# Estimates from a network trained on simulations for known or invented materials

Crystal; Space group; System; Theory; Remark; Result
Cr(110) on TaB(101) (CrB structure); -; -; ML-r2SCAN+rVV10; this method failed a lab check; reversible work per unit area to separate the interface into two free surfaces 4.3 J/m^2
SrYAl2Ge2; P2/c; -; ML-r²SCAN; -; enthalpy of formation -0.6 eV atom⁻¹
Mn; P4132; dilute Sb solute; ML-r²SCAN; -; solution energy relative to the elemental solute -0.1 eV
Ba–Te–S glass (7 at.% Ba, 77 at.% Te and 16 at.% S); -; -; ML-r2SCAN with HSE06's shift; "a learned potential made the glass; this method failed a lab check"; predicted optical band gap (Tauc) 0.6 eV
In₀.₆₈₇₅Ga₀.₃₁₂₅As₀.₅₆₂₅P₀.₄₃₇₅/AlSb heterojunction, pseudomorphic on In₀.₄₃₇₅Al₀.₅₆₂₅As(110); -; -; ML-HSE06 + spin-orbit coupling; this method failed a lab check; conduction-band edge of AlSb above that of In₀.₆₈₇₅Ga₀.₃₁₂₅As₀.₅₆₂₅P₀.₄₃₇₅ 0.5 eV
rhombohedral sodium erbium sulfide NaErS₂; R-3m; Mn-on-Er substitution (Mn_Er), at the defect's most favorable μ limit; ML-r2SCAN with HSE06 band edges; further charges may be stable; defect formation energy at mid-gap 0.3 eV
tetragonal intermetallic Sr₄Lu₂Ti₉; P-42m; -; ML-r²SCAN; -; predicted bandgap energy 0.0 eV
Si–Te–S glass (17 at.% Si, 48 at.% Te and 35 at.% S); -; -; ML-r2SCAN+rVV10; a learned potential made the glass; volumetric mass density 4.0 g cm⁻³
Zr3Ti3Ni8Bi4Sb4; P-1; at 300 K; ML-r²SCAN; -; isotopically pure lattice thermal conductivity 5 W/m·K
monoclinic Y₂Pd₃PtTl₂P₂; Pm; (201) face; ML-r²SCAN; -; r²SCAN ΔE_ads(O) -0.7 eV
monoclinic vanadium iron carbide V₂Fe₂C₃; C2/m; -; ML-r²SCAN; -; enthalpy of formation -0.2 eV atom⁻¹
orthorhombic germanium monosulfide; Pnma; F-on-S substitution (F_S), at the defect's most favorable μ limit; ML-r2SCAN+rVV10 with HSE06 band edges; further charges may be stable; defect formation energy at mid-gap 1.3 eV
monoclinic SrYb₂Al₄GeO₁₂; Cm; -; ML-r2SCAN+D4; -; predicted bandgap energy 0.7 eV
LuTa in contact with a-ZrO₂; -; -; ML-r²SCAN; "a learned potential made the glass; this method failed a lab check"; eWF 3.6 eV
tetragonal radium lanthanum cobalt sulfide RaLa₂CoS₅; I4/mcm; -; ML-r2SCAN, without spin-orbit coupling, over all directions; -; conduction-band effective mass 2.2 m_0
As–Te–S glass (7 at.% As, 88 at.% Te and 5 at.% S); -; -; an ML model of a learned potential; -; volumetric mass density 5.7 g cm⁻³
ZnIn2Te4; I-4; -; ML-r²SCAN; -; ion-clamped dielectric constant (r²SCAN) 9
amorphous SiO2/HfO2 with an oxide layer of 75% Ag and 25% Ca; -; -; ML-r²SCAN; "a learned potential made the glass; this method failed a lab check; the HfO2 is largely crystalline"; change in threshold voltage -0.98 V
tetragonal Ra₂La₆Cd₃Ga₈O₂₆; I4/mmm; -; ML-r²SCAN; -; predicted bandgap energy 2.3 eV
crystalline TiYC₂ in contact with a-HfO₂; -; -; ML-r²SCAN; a learned potential made the glass; ideal work of separation with unrelaxed surfaces 3.5 J/m^2
monoclinic BeZn₄Sn₃HgTe₉; Cc; -; ML-r2SCAN+rVV10; -; predicted bandgap energy 0.8 eV
YCu2 on SiGe(001); -; -; ML-r²SCAN; -; specific interfacial energy -0.6 J/m^2
orthorhombic Si₅ScGa; Cmmm; -; ML-r²SCAN; -; enthalpy of formation -0.1 eV atom⁻¹
LaTe/CdZnTe₂(110) metal-semiconductor junction; -; -; ML-r2SCAN with HSE06 band edges; this method failed a lab check; n-SBH 0.4 eV
bilayer TaTcTe4; -; -; ML-r2SCAN+rVV10; this method failed a lab check; energy per unit area required to separate the layers 0.35 J/m^2
RhO₂/diamond(001) metal-semiconductor junction; -; -; ML-r²SCAN; -; specific interfacial energy 2.2 J/m^2
rhombohedral lanthanum zinc titanate; R3; -; ML-r2SCAN+U; without LO-TO splitting; highest optical phonon frequency at Γ 704 cm-1
Ba3AlP3; Cmce; -; ML-r2SCAN and r2SCAN+rVV10; -; low-frequency dielectric constant 19
P63mc CdS(11-20) on Fm-3m PbSe(110); -; -; ML-r2SCAN+rVV10 with HSE06 band edges; -; valence-band edge of CdS above that of PbSe -1.4 eV
rhombohedral terbium protactinium carbide TbPaC₂; R-3m; (10-17) face; ML-r²SCAN; -; γ_surf 1.4 J/m^2
In0.3125Ga0.6875As0.375Sb0.625/GaSb on InAs(001); -; -; ML-HSE06 + spin-orbit coupling; this method failed a lab check; valence-band edge of In₀.₃₁₂₅Ga₀.₆₈₇₅As₀.₃₇₅Sb₀.₆₂₅ above that of GaSb -0.1 eV
B-terminated HfB₂(0001)/Sn(100) interface; -; -; ML-r2SCAN+rVV10; this method failed a lab check; reversible work per unit area to separate the interface into two free surfaces 2.3 J/m^2